Estimates, from a fitted model

# ML-estimated thermal expansion coefficient [×10⁻⁶ K⁻¹]; ML-estimated Hill shear modulus [GPa]; ML-estimated total thermal conductivity [W/(m K)]; ML-estimated Debye temperature Θ_D [K]; ML-estimated Vickers hardness [GPa]
Cr0.86Pd0.14 | 10.6 87 7.9 470 6.3
CsBGeO4 | 12.6 37.1 3.56 380 6.1
SrCu2(PO4)2 (P-1, #2) | 9.4 32.5 2.84 410 5.5
Pd0.2Rh0.8 | 9.0 123 113 440 1.03
KZr2BO6 | 5.2 68 3.29 520 10.1
HO2Sc0.85Y0.15 | 9.5 54 3.64 570 5.8
Na2Ni2WO6 (P6_3/mcm, #193) | 15.1 49.6 3.00 410 4.66
ZnAs4O11 | 8.7 38.9 4.20 400 6.8